Estimates for ideal, clean interfaces

At the ML-r²SCAN+rVV10 level, Cmcm ZrSi2(001) grown on P6/mmm NbAu2(10-10) shows a work of separation of 3.7 J/m2.
According to ML-r²SCAN+rVV10, I4/mmm ZrAl3(001) grown on P-6m2 MoC(10-10) has a work of separation of 4.6 J/m2.
According to ML-r²SCAN+rVV10, the interface between Pb(001) and NbN(001) (remark: this method has passed no lab check, and failed one on pairs that react) has a work of separation of 1 J/m2.
According to ML-r²SCAN+rVV10, Im-3m Nb(110) grown on I4/mmm Ca4P2O(101) (remark: this method failed a lab check: work of separation) has a work of separation of 1.8 J/m2.
According to ML-r²SCAN+rVV10, P212121 KAs(001) on P4/nmm ThOTe(001) has a work of separation of 0.4 J/m2.
According to ML-r²SCAN+rVV10, Pm-3m NdB6(111) grown on Pm-3m YPt3(100) has a work of separation of 3.2 J/m2.
According to ML-r²SCAN+rVV10, Fd-3m Ge(110) grown on P4/nmm LaCuOS(102) has a work of separation of 1.1 J/m2.
According to ML-r²SCAN+rVV10, Fd-3m Fe3O4(110) grown on Pm-3m Ti3AlN(110) has a work of separation of 4.5 J/m2.
At the ML-r²SCAN+rVV10 level, the interface between Pd(001) and ZnGa2O4(001) (remark: this method failed a lab check: a work of adhesion's change between two substrates) shows a work of separation of 1.5 J/m2.
At the ML-r²SCAN+rVV10 level, Hf(0001) on TaSi2(10−11) (C40 structure) (remark: this method has passed no lab check, and failed one on pairs that react) shows a work of separation of 3.9 J/m2.
According to ML-r²SCAN+rVV10, R-3m PdCoO2(01-12) on I-42d CuGaSe2(101) (remark: this method failed a lab check: work of separation) has a work of separation of 1.1 J/m2.
According to ML-r²SCAN+rVV10, Cmcm LaRh(010) grown on P4/nmm LaCuOSe(102) (remark: this method failed a lab check: work of separation) has a work of separation of 1.3 J/m2.
According to ML-r²SCAN+rVV10, Fm-3m NbN(100) grown on Im-3m V(111) has a work of separation of 3.6 J/m2.
According to ML-r²SCAN+rVV10, P63/mmc PtSn(10-10) on R-3m RbSmO2(0001) (remark: this method failed a lab check: work of separation) has a work of separation of 0.5 J/m2.
At the ML-r²SCAN+rVV10 level, Pm-3m LaCd(110) grown on Fm-3m Li2S(110) (remark: this method failed a lab check: work of separation) shows a work of separation of 1.1 J/m2.
According to ML-r²SCAN+rVV10, P-6m2 NbN(10-10) grown on Fm-3m GeTe(110) (remark: this method failed a lab check: work of separation) has a work of separation of 0.6 J/m2.